Estimates for ideal, clean interfaces

According to ML-estimated r²SCAN+rVV10, the tetragonal CoGa3(100)/trigonal Ta2C(0001) interface has a work of separation W_sep of 3.99 J m-2. At the ML-estimated r²SCAN+rVV10 level, P63/mmc Hf(0001) on Fd-3m ZrW2(110) shows a work of separation W_sep of 4.75 J m-2. According to ML-estimated r²SCAN+rVV10, the tetragonal TiAl(101)/hexagonal Ru(0001) interface has a work of separation W_sep of 4.94 J m-2. According to ML-estimated r²SCAN+rVV10, a film of AgMg(110) on spinel-structured MgAl2O4(001) (remark: this method failed a lab check: a work of adhesion's change between two substrates) has a work of separation W_sep of 0.53 J m-2. At the ML-estimated r²SCAN+rVV10 level, the C40 TaGe2(10-10)/bcc Li(100) interface shows a work of separation W_sep of 2.11 J m-2. At the ML-estimated r²SCAN+rVV10 level, Pm-3m ScRh3(110) on Fm-3m PbSe(110) (remark: this method failed a lab check: work of separation) shows a work of separation W_sep of 2.24 J m-2. At the ML-estimated r²SCAN+rVV10 level, Pm-3n W(100) on I-42d SiO2(110) (remark: this method failed a lab check: work of separation) shows a work of separation W_sep of 2.98 J m-2. At the ML-estimated r²SCAN+rVV10 level, Ni(111) on HfGeO4(112) (scheelite structure) (remark: this method failed a lab check: a work of adhesion's change between two substrates) shows a work of separation W_sep of 2.01 J m-2. At the ML-estimated r²SCAN+rVV10 level, the L12 NbRh3(110)/orthorhombic AlGaN2(100) [wurtzite (11-20)] interface (remark: this method failed a lab check: work of separation) shows a work of separation W_sep of 2.81 J m-2. At the ML-estimated r²SCAN+rVV10 level, P63/mmc Pr(0001) on Fddd TiSi2(010) shows a work of separation W_sep of 2.69 J m-2. According to ML-estimated r²SCAN+rVV10, the cubic LiCl(100)/half-Heusler ZrCoBi(100) interface has a work of separation W_sep of 0.64 J m-2. At the ML-estimated r²SCAN+rVV10 level, the fcc Pd(111)/tetragonal Mo2B(211) interface shows a work of separation W_sep of 4.68 J m-2. At the ML-estimated r²SCAN+rVV10 level, Fm-3m Cu(100) on I-42d CuAlTe2(110) (remark: this method failed a lab check: work of separation) shows a work of separation W_sep of 1.4 J m-2. According to ML-estimated r²SCAN+rVV10, the CaCu5-type ThIr5(11-21)/bcc Mo(110) interface has a work of separation W_sep of 4.97 J m-2. According to ML-estimated r²SCAN+rVV10, the cubic YSe(100)/tetragonal AlInAs2(100) [zincblende (110)] interface (remark: this method failed a lab check: work of separation) has a work of separation W_sep of 1.09 J m-2. According to ML-estimated r²SCAN+rVV10, the cubic HoTl(110)/rhombohedral Zr3O(10-11) interface has a work of separation W_sep of 2.63 J m-2. At the ML-estimated r²SCAN+rVV10 level, the C40 TaGe2(10-11)/rhombohedral KDyS2(0001) interface (remark: this method failed a lab check: work of separation) shows a work of separation W_sep of 0.34 J m-2. According to ML-estimated r²SCAN+rVV10, the fluorite-type PtIn2(111)/L12 HfIr3(110) interface has a work of separation W_sep of 3.43 J m-2. According to ML-estimated r²SCAN+rVV10, the hexagonal TaB2(10-11)/η′-Cu6Sn5(001) interface has a work of separation W_sep of 2.05 J m-2. At the ML-estimated r²SCAN+rVV10 level, I4/m Nb21S8(100) on R-3m CdCl2(0001) (remark: this method failed a lab check: work of separation) shows a work of separation W_sep of 0.51 J m-2. According to ML-estimated r²SCAN+rVV10, the cubic GaSb(110)/cubic Bi2Sn2O7(110) interface has a work of separation W_sep of 0.6 J m-2. At the ML-estimated r²SCAN+rVV10 level, the CrB-type NiB(010)/cubic Laves phase PrPt2(100) interface shows a work of separation W_sep of 2.87 J m-2. At the ML-estimated r²SCAN+rVV10 level, Cmcm CrB(111) on Ibam Ti6Ge5(110) shows a work of separation W_sep of 3.89 J m-2. At the ML-estimated r²SCAN+rVV10 level, the rhombohedral PdCoO2(0001)/Td-TaIrTe4(001) interface shows a work of separation W_sep of 2.35 J m-2. At the ML-estimated r²SCAN+rVV10 level, Im-3m Mo(111) on Cmcm ZrGe2(010) shows a work of separation W_sep of 3.91 J m-2. At the ML-estimated r²SCAN+rVV10 level, the tetragonal PdHg(111)/cubic TaIr3(100) interface shows a work of separation W_sep of 3.83 J m-2. According to ML-estimated r²SCAN+rVV10, Cmcm FeAl6(001) on P63/mmc Sr(0001) has a work of separation W_sep of 1.83 J m-2. According to ML-estimated r²SCAN+rVV10, the bcc Ta(110)/perovskite CaSnO3(100) interface (remark: this method failed a lab check: work of separation) has a work of separation W_sep of 3.61 J m-2. At the ML-estimated r²SCAN+rVV10 level, the L12 NbIr3(100)/cubic LuRh2(111) interface shows a work of separation W_sep of 5.13 J m-2. At the ML-estimated r²SCAN+rVV10 level, the rock-salt PaAs(100)/tetragonal Pt3Ge(112) interface shows a work of separation W_sep of 3.07 J m-2. At the ML-estimated r²SCAN+rVV10 level, the orthorhombic Ti6Ge5(110)/cubic DyH2(110) interface shows a work of separation W_sep of 1.86 J m-2. At the ML-estimated r²SCAN+rVV10 level, P63/mmc V2AlC(0001) on Pm-3m RuAl(110) shows a work of separation W_sep of 5.25 J m-2.